Surrogate-model predictions

crystal  functional  remark  work of separation [J/m²]
BaNiF6(10-10) [R-3m]/Zr3GeO8(001) [I-42m] interface  estimated r2SCAN+rVV10  -  0.55
LaOF(100) [P4/nmm]/CoCr2O4(110) [Fd-3m] interface  estimated r2SCAN+rVV10  -  1.57
Cd(0001) [P6_3/mmc]/SrMg2Sb2(0001) [P-3m1] interface  estimated r2SCAN+rVV10  this method failed a lab check: work of separation  0.73
Pd(001)/YAlO3(010) interface  estimated r2SCAN+rVV10  this method failed a lab check: a work of adhesion's change between two substrates  2.06
CuAlS2(101) [I-42d]/TlI(010) [Cmcm] interface  estimated r2SCAN+rVV10  -  0.32
YGe3(010) [Cmcm]/NbIr(101) [P4/mmm] interface  estimated r2SCAN+rVV10  -  3.76
TiB(001) [Pnma]/Cu3VS4(110) [P-43m] interface  estimated r2SCAN+rVV10  this method failed a lab check: work of separation  2.4
ZrSi(010) [Cmcm]/LaNi2(111) [Fd-3m] interface  estimated r2SCAN+rVV10  -  2.39
Pmmn RuB2(001) on R-3m BaGeF6(01-12)  estimated r2SCAN+rVV10  this method failed a lab check: work of separation  0.89
C2/m Ni3Sn4(100) on P-6m2 TaN(11-20)  estimated r2SCAN+rVV10  -  3.71
Gd2BiO2(101) [I4/mmm]/YGa2(0001) [P6/mmm] interface  estimated r2SCAN+rVV10  -  2.22
Nb3Au(100) [Pm-3n]/W(111) [Pm-3n] interface  estimated r2SCAN+rVV10  -  5.57
P63/mmc Lu(10-11) on I41/amd YVO4(100)  estimated r2SCAN+rVV10  this method failed a lab check: work of separation  2.6
VNi3(101) [I4/mmm]/BaMg2Bi2(0001) [P-3m1] interface  estimated r2SCAN+rVV10  this method failed a lab check: work of separation  2.58
YPt3(100) [Pm-3m]/Ac(100) [Fm-3m] interface  estimated r2SCAN+rVV10  -  4.14
YOF(0001) [R-3m]/ZnS(110) [F-43m] interface  estimated r2SCAN+rVV10  -  0.28
Al(001) on Pd2Si(0001) (Fe2P structure)  estimated r2SCAN+rVV10  this method has passed no lab check, and failed one on pairs that react  3.1
K(110)/anatase-type TiO2(001) interface  estimated r2SCAN+rVV10  this method failed a lab check: a work of adhesion's change between two substrates  1.23
Rh(111)/VB(111) interface  estimated r2SCAN+rVV10  this method has passed no lab check, and failed one on pairs that react  5.15
NiSi2(111) [Fm-3m]/Ti6O(0001) [P-31c] interface  estimated r2SCAN+rVV10  -  3.92
CuAu(110) [P4/mmm]/SrMg2N2(10-11) [P-3m1] interface  estimated r2SCAN+rVV10  this method failed a lab check: work of separation  1.38
VN(100) [Fm-3m]/Co(110) [Fm-3m] interface  estimated r2SCAN+rVV10  -  3.08
CuTe(001) [Pmmn]/Ru5Si3(010) [Pbam] interface  estimated r2SCAN+rVV10  -  1.42
ZnAl2O4(110) [Fd-3m]/BaSrTi2O6(100) [I4mm] [perovskite (110)] interface  estimated r2SCAN+rVV10  -  2.84
V(111) [Im-3m]/DyH2(111) [Fm-3m] interface  estimated r2SCAN+rVV10  -  2.52
Pd2Si(11-21) [P-62m]/Os(0001) [P6_3/mmc] interface  estimated r2SCAN+rVV10  -  4.25
P-62m Pt2Ge(11-21) on P63/mmc K3P(10-10)  estimated r2SCAN+rVV10  this method failed a lab check: work of separation  1.13
ZrRu(100) [Pm-3m]/LaOCl(001) [P4/nmm] interface  estimated r2SCAN+rVV10  this method failed a lab check: work of separation  0.99
PdGa(100) [P2_13]/Zr3Al3C5(0001) [P6_3/mmc] interface  estimated r2SCAN+rVV10  -  2.45
Ca2SiO4(010) [Pnma]/RbSmSe2(10-14) [R-3m] interface  estimated r2SCAN+rVV10  -  0.92
Co(0001)/MgF2(110) interface  estimated r2SCAN+rVV10  this method failed a lab check: a work of adhesion's change between two substrates  0.64
Ru(0001) [P6_3/mmc]/Sc2Te3(001) [Fddd] interface  estimated r2SCAN+rVV10  this method failed a lab check: work of separation  1.84